ML estimates.

At the ML-r²SCAN+rVV10 level, Ba4CS2 [No. 63] shows a longitudinal sound velocity of 3.45 km/s.
At the ML-r2SCAN level, NiRhAu2 intermetallic [No. 191] shows a longitudinal sound velocity of 3.99 km/s.
At the ML-r2SCAN level, Ag2IrF6 (silver iridium fluoride) [No. 58] shows a longitudinal sound velocity of 2.51 km/s.
At the ML-r²SCAN+rVV10 level, Rb3Au3I8 (rubidium gold iodide) [No. 15] shows a longitudinal sound velocity of 2.07 km/s.